# Surrogate-model predictions for known or invented materials (not calculations)

ML-r2SCAN predicts that CsLiThSe₃ (Cmcm) has an electronic band gap at the r2SCAN level without SOC of 2.8 eV.
ML-r2SCAN predicts that AuP (Cmcm) has a reflectance at 650 nm of 38 %.
ML-r2SCAN gives Li2VHO2 (P-3m1) an electronic band gap at the r2SCAN level without SOC of 0.9 eV.
ML-r2SCAN+rVV10 predicts that VGeRhSe₅ (C2/m) has a DOS at EF with SOC of 0.23 per eV per atom.
ML-r2SCAN gives NiSrNF (R3m) a specific heat cv at 298 K of 0.48 kJ/(kg K).
ML-r2SCAN+U+rVV10 predicts that FeRhBr₆ (P3̄1c) (300 K) has a percentage contribution of tunneling to thermal conductivity of 5.
ML-r2SCAN+rVV10 gives Tl₂Ge₂S₃ (C2/c) a vibrational free energy at 298 K of -53 meV atom⁻¹.
ML-r2SCAN+rVV10 gives Sc4In4Bi17Sb (C2/m) an ε2^inter(1.5 eV) of 41.
ML-r2SCAN predicts that Ti₂CoSi₃ (P6₃/mmc) has an ε2^inter(1.25 eV) of 29.
ML-r2SCAN+rVV10 shifted to the HSE06 gap gives H6PtWC4S10 (P21/c) a predicted offset of the absorption onset above the band gap of 0.09 eV.
ML-r2SCAN+rVV10 gives ZrTl6AgPS9 (P212121) an energy separation to the next conduction band of 0.0 eV.
ML-r2SCAN+U gives SrMnF₄ (I4₁/a) a me* (DOS) of 0.5 mₑ.
ML-r2SCAN predicts that Ca₃Ti₄Zn₂Rh₉ (Pmm2) has a volume-normalised absorption cross-section of a small spherical particle in water over 400–700 nm of 13 μm²/μm³.
ML-r2SCAN shifted to the HSE06 gap predicts that AgCuAsO₄ (Pbca) has a refractive index extrapolated to infinite wavelength of 2.0.
ML-r2SCAN predicts that URhGa (P6̄2m) has an energy of the lowest-lying plasmon of 15 eV.
ML-r2SCAN gives CaAu₉Al₂ (I4₁/amd) a Pugh's ratio B/G of 6.3.
ML-r2SCAN gives Sc₂RuPt₃Zr₄ (P4̄m2) a spectral width of the indefinite-permittivity range of 0.00 eV.
ML-r2SCAN gives LaPdGa₃Ge (I4mm) an ε2^inter(0.75 eV) of 48.
ML-r2SCAN gives Li₁₀Ce₃EuF₂₅ (Cm) an effective hole mass for density of states calculations of 16 mₑ.
ML-r2SCAN gives Ta₃RhAl₂C (Fd3̄m) a L* of 77.
ML-r2SCAN gives Sc₆Pd₅Sb (Cmmm) a ρλ along the worst axis of 19 ×10⁻¹⁶ Ω m².
ML-HSE06 gives BaCo₂(PO₄)₂ (R3̄) an electronic zero-frequency reflectivity R(0) of 0.08.
ML-r2SCAN predicts that CsNa₂Ca₆(BO₃)₅ (C2) (300 K) has a four-phonon share of heat-carrying phonon scattering in per cent of 17.
ML-r2SCAN predicts that SrCa₆Ag₉Pd₄ (I4̄) has a stiffness coefficient c12 of 45 GPa.
ML-r2SCAN with spin–orbit coupling predicts that Sr4Ca6Se5S5 (R3m) has a r²SCAN energy gap with spin-orbit interaction of 2.4 eV.
ML-r2SCAN gives Ce₃TiAl₁₅V₃Ni₄ (P3m1) a ρλ along the worst axis of 76 ×10⁻¹⁶ Ω m².
ML-r2SCAN gives KNd₂CuSe₄ (Cmcm) a Pugh's ratio B/G of 1.9.
ML-r2SCAN predicts that Ba₂Pt₂Ge (C2/c) has an imaginary part of the dielectric constant at a wavelength of 633 nm of 17.
ML-r2SCAN predicts that BiCaS₃ (P6₃/mmc) has an ε2^inter(1.25 eV) of 1.4.
ML-r2SCAN+rVV10 predicts that ordered K₀.₅Rb₀.₅SnBr₃ (R3) has an effective mass of holes in the a–b plane of 0.3 mₑ.
ML-r2SCAN gives KZn₄Sb₃Se₁₂ (R3) a vibrational free energy at 298 K of -46 meV atom⁻¹.
ML-r2SCAN predicts that AlPt₇Si₂ (I4/mmm) has a solar absorptance at zero transmittance of 39 %.